Crystal  Symmetry  System  Theory  Remark  Result
Ca2Y(CO3)2F3  Pbcn  vacant F site (Va_F)  ML-r²SCAN with HSE06 band edges  further charges may be stable  (0/−1) acceptor level above the valence band 6.24 eV
(001)-oriented Sc6Ag5Bi surface  Immm  -  ML-RPBE  -  DFT-RPBE adsorption energy E_ads of O -2.68 eV
Te64Ge17As11Se8 glass  -  -  ML-r²SCAN+D3  a learned potential made the glass  form. energy 0.06 eV per atom
Li3MnO3Cr  R3c  -  ML-DFT-HSE06  -  estimated electronic band gap 2.68 eV
(01-11)-oriented Ti2Al2C3 surface  P-3m1  -  ML-DFT-r2SCAN  -  work function φ 3.75 eV
As39S28Sb19Hf14 glass  -  -  ML-r²SCAN+rVV10  a learned potential made the glass  volumetric mass density 5.63 g/cm³
Sm4Ge3TeS13  R-3m  (10-14) surface, from the bulk band edges  ML-DFT-r2SCAN  4f levels left out  ionization potential (IP) 5.50 eV
InGaP2 (001) covered by WC  -  -  ML-DFT-r2SCAN  -  areal energy density of the interface 2.15 J/m2
(001)-oriented NaSr2AcS4 surface  P2/m  -  ML-DFT-r2SCAN  -  surface energy σ 0.51 J/m2
CaBaS2  Pm  -  ML-DFT-r2SCAN  -  ΔH_f -2.36 eV per atom
orthorhombic FeAl6 (111) on top of cubic Na2S (111)  -  -  ML-r²SCAN+rVV10 with HSE06 band edges  this method failed a lab check  barrier height Φ_Bn 0.68 eV
Zn2SnSiAs4  I-4  -  ML-r²SCAN+rVV10, quasi-harmonic to first order  -  r²SCAN orientation-averaged coefficient of linear thermal expansion at 300 K 6.5 10⁻⁶/K
(201)-oriented Cs7Y4 surface  P-4  -  ML-DFT-PBEsol  -  work function φ 2.13 eV
CuAuGeSe3  Cc  -  ML-DFT-r2SCAN  -  electronic dielectric constant 12.5
Al0.6Hf0.15Si0.12Ta0.13O0.74N0.68 glass  -  -  ML-r²SCAN+rVV10  a learned potential made the glass  energy of formation from the elements -2.29 eV per atom
TiSbO2  Cmc21  -  ML-r²SCAN+U  -  estimated electronic band gap 0.00 eV
BaBe2Sb2  P-3m1  -  ML-r²SCAN+rVV10  -  m_h* 0.268 m_e
CdSe0.0625Te0.9375/Cd0.375Mg0.625S0.375Te0.625 on CdTe(001)  -  -  ML-HSE06 with spin–orbit coupling  this method failed a lab check  conduction band offset (second layer relative to the first layer) 0.32 eV
Ac6In12Co2As2S29  I4/mmm  Cr-on-In substitution (Cr_In)  ML-DFT-HSE06  further charges may be stable  (0/−1) acceptor level above the valence band 1.02 eV
NaCl-type chromium monoarsenide  -  -  ML-r²SCAN+rVV10  -  estimated electronic band gap 0.00 eV
InHf4N2S  P-6m2  (S_In + In_S) defect complex, charge: 0  ML-DFT-r2SCAN  -  energy required to interchange two atoms on nearby lattice sites 2.54 eV
HfN (100)/1L MoTe2 contact  -  -  ML-r²SCAN+rVV10  -  unrelaxed work of separation W_sep 1.43 J/m2
In2AsP (110) covered by VB  -  -  ML-DFT-r2SCAN  -  areal energy density of the interface 1.90 J/m2
Mg2Cd2TeSe3  C2  vanadium-on-Cd substitution  ML-DFT-HSE06  further charges may be stable  (+1/0) donor level above the valence band 1.29 eV